Machine-learning estimates, not calculations

P4mm BaTiO3(210) covered by R-3m RbLuSe2(10-14)
functional: ML-r2SCAN+rVV10
separation work: 1.43 J/m2

I4/mcm Mo5Si3(110) covered by Pm-3m ScAl3(110)
functional: ML-r2SCAN+rVV10
separation work: 3.24 J/m2

Ru(0001)–ReB2(10−10) interface
functional: ML-r2SCAN+rVV10
remark: this method has passed no lab check, and failed one on pairs that react
ideal work of separation (W_sep): 5.26 J/m2

P42/mnm MgTa2O6(100) covered by I4/mcm BaTe2(100)
functional: ML-r2SCAN+rVV10
separation work: 0.54 J/m2

I4/mmm Sr2TiO4(110) covered by Fm-3m Au(110)
functional: ML-r2SCAN+rVV10
remark: this method failed a lab check: work of separation
separation work: 0.82 J/m2

Fm-3m La(111) on Cmc21 MoP2(010)
functional: ML-r2SCAN+rVV10
separation work: 2.89 J/m2

Cmc21 Mg2PN3(100) covered by Pnma Ca2Ge(001)
functional: ML-r2SCAN+rVV10
separation work: 1.02 J/m2

R-3 BaSnF6(10-10) covered by I-42d SiO2(100)
functional: ML-r2SCAN+rVV10
separation work: 1.5 J/m2